Estimated by a model fitted to DFT

With ML-r2SCAN+rVV10, we obtain for Pm-3m ScAl3(110) on Fm-3m LiF(100) (remark: this method failed a lab check: work of separation) a work of separation per unit area of 0.6 J/m2.